Surrogate-model predictions for materials that may not exist

ML-r²SCAN+rVV10 run on In2GeO3 [Amm2] finished: estimated bandgap energy = 0.0 eV
ML-r²SCAN+rVV10 run on La₃Zr₆Cr₃SeS [I4̄m2] finished: estimated bandgap energy = 0.0 eV